Surrogate-model predictions

m-ZrO2, substitutional iodine on the oxygen sublattice beside a hafnium atom occupying a zirconium site by ML-predicted HSE06 -> binding energy for E_F pinned at the conduction band's bottom 0.22 eV
wurtzite AlN (P63mc), 1NN complex of the Mg-on-Al substitution with the K_i defect by surrogate HSE06 -> binding energy for E_F pinned at the valence band's top 0.38 eV
litharge-type SnO, In_Sn substitution paired with manganese in place of one tin atom by estimated HSE06 (remark: shallow levels aren't counted) -> 0/-1 level relative to the VBM 0.44 eV
zinc-blende InP, La_In-Cl_i complex by ML-predicted HSE06 -> binding energy (positive if they attract) (La_In(0) + Cl_i(-1) → La_In–Cl_i(-1)) 0.32 eV
low quartz (silica), pair made of a vacancy on the O sublattice and a vanadium interstitial defect by estimated HSE06 -> E_bind ((V_O-vanadium_i) (q = +1) formed from V_O (q = 0) + vanadium_i (q = +1), > 0 is attractive) 0.91 eV
β-Ga2O3 (C2/m), P on O's site next to interstitial Na by estimated HSE06 -> pair binding energy (P_O(-1) + Na_i(+1) → P_O–Na_i(0)) 0.54 eV
SiC, In on the Si site paired with a Si vacancy in charge state 0, 3C by ML-predicted HSE06 -> energy barrier for diffusion (excluding formation) 6.2 eV
ZnTe (F-43m), Hf migration by the interstitial mechanism, zinc-blende, charge +4 by ML-predicted HSE06 -> rate-limiting migration barrier 1.72 eV
orthorhombic Si2N2O, N_O-O_i complex by ML-estimated HSE06 -> binding energy for N_O(0) + O_i(+1) → N_O–O_i(+1) 1.91 eV
h-BN (P63/mmc), C_B-F_N pair by ML-HSE06 -> binding energy evaluated at mid-gap 1.24 eV
polar orthorhombic HfO2, nearest-neighbour configuration of one Nb atom in place of a host Hf atom and substitutional Nb on the Hf site by estimated HSE06 -> binding energy (positive if they attract) (Nb_Hf(-1) + Nb_Hf(0) → Nb_Hf–Nb_Hf(-1)) 0.25 eV
2H-MoS2 (P63/mmc), interstitial Co next to interstitial vanadium (V, which isn't a vacancy) by estimated HSE06 -> binding energy (positive if they attract) (Co_i(0) + vanadium_i(+1) → Co_i–vanadium_i(+1)) 0.37 eV
WSe2 (P63/mmc), Cu migration by the interstitial mechanism, bulk 2H, charge +1 by ML-estimated r2SCAN -> rate-limiting migration barrier 0.66 eV
SiGe (F-43m), 0 state of mobile interstitial Bi, ordered zinc-blende by ML-estimated r2SCAN -> migration energy 1.42 eV
fcc Pt, Pt-site Pd with an adjacent Pt vacancy by surrogate r2SCAN -> migration barrier 1.33 eV
zinc-blende GaP (F-43m), Be occupying one Ga site immediately neighbouring substitutional O on the P site by ML-predicted HSE06 -> binding energy (positive if they attract) (Be_Ga(-1) + O_P(+1) → Be_Ga–O_P(0)) 0.91 eV
theta-Al2O3, In replacing an Al atom next to Ti in place of one Al atom by surrogate HSE06 (remark: shallow levels aren't counted) -> (+1/0) level measured from the valence band maximum 3.67 eV
zinc-blende ZnSe, empty Se lattice site directly beside the Hf_Zn substitutional defect by ML-predicted HSE06 -> pair binding energy for a Fermi level at mid-gap 0.17 eV
rock-salt MgO, scandium replacing a magnesium atom beside an indium atom occupying a magnesium site by ML-predicted HSE06 -> pair binding energy for a Fermi level at the valence band's top -0.47 eV
hexagonal La2O3, single K interstitial paired with one C atom in place of a host La atom at nearest-neighbour distance by surrogate HSE06 -> pair binding energy at total charge +2 0.63 eV
wurtzite BeO, complex of a vacant oxygen site and interstitial nitrogen by surrogate HSE06 -> charge-neutral pair binding energy 3.77 eV
bixbyite Y2O3, Zn substituting for Y and substitutional Ti on the Y site side by side by surrogate HSE06 -> complex binding energy for total charge +1 0.54 eV
NiSi2, Na_Si bound to a nearest-neighbour Si vacancy, fluorite-type by surrogate r2SCAN -> energy barrier for diffusion (excluding formation) 2.11 eV
wurtzite GaN, Zr_int with charge +4 by ML-r2SCAN -> migration barrier 1.68 eV
ZnO, Mn_Zn bound to a nearest-neighbour Zn vacancy carrying total charge +3, wurtzite by surrogate HSE06 -> migration barrier 2.01 eV
beta-Si3N4, single C atom replacing N next to one Be atom in place of a host Si atom by ML-estimated HSE06 (remark: shallow levels aren't counted) -> CBM-referenced depth of ε(+3/+2) 5.31 eV
2H-WS2, Re atom occupying a W site next to a F_i interstitial by ML-estimated HSE06 -> binding energy, neutral complex from neutral partners 1.46 eV
fluorite CeO2, complex of a Cr interstitial and a Li interstitial by ML-HSE06 -> binding energy for Cr_i(0) + Li_i(+1) → Cr_i–Li_i(+1) 0.36 eV
c-In2O3, nearest-neighbor pair of a Na_i interstitial and substitutional Be on the In sublattice by ML-predicted HSE06 -> reaction energy gain for Be_In(-1) + Na_i(+1) → Be_In–Na_i(0) 0.95 eV
hafnon (HfSiO4), nearest-neighbor pair of a Sr atom occupying a Si site and Cd at a Si site by ML-estimated HSE06 -> neutral complex dissociation energy 1.14 eV
C-type Sc2O3, interstitial Li adjacent to a single Cd atom replacing Sc by ML-HSE06 (remark: shallow levels aren't counted) -> energy of the 0/-2 transition below the conduction band bottom 0.03 eV
rutile GeO2 (P42/mnm), complex of Li replacing a Ge atom and P replacing an O atom by ML-predicted HSE06 (remark: shallow levels aren't counted) -> E_C − ε(+4/+2) 2.39 eV